Estimates for ideal, clean interfaces

cubic YZn (100) grown on cubic ScAl₃ (111) by ML-r²SCAN+rVV10 => interfacial work of separation 2.4 J m-2
cubic Au (100) grown on rhombohedral BaGeF₆ (112̄0) by ML-r²SCAN+rVV10 (remark: this method failed a lab check: work of separation) => interfacial work of separation 0.4 J m-2
tetragonal TaP (103) grown on tetragonal ZnF₂ (100) by ML-r²SCAN+rVV10 (remark: this method failed a lab check: work of separation) => interfacial work of separation 1 J m-2
P21/m TaSe3(10-2) on Fd-3m C(100) by ML-r²SCAN+rVV10 (remark: this method failed a lab check: work of separation) => interfacial work of separation 2.2 J m-2
Fm-3m Co2MnGa(110) on Pbam PbZrO3(100) by ML-r²SCAN+rVV10 (remark: this method failed a lab check: work of separation) => interfacial work of separation 1.3 J m-2
orthorhombic Cu₃Al (100) grown on orthorhombic NbB (001) by ML-r²SCAN+rVV10 => interfacial work of separation 3.6 J m-2
P63/mcm Ti5Si3(10-10) on R-3c InF3(10-14) by ML-r²SCAN+rVV10 (remark: this method failed a lab check: work of separation) => interfacial work of separation 3.4 J m-2
cubic Pd₁₃Te₃ (111) grown on cubic YIr₂ (111) by ML-r²SCAN+rVV10 => interfacial work of separation 3.8 J m-2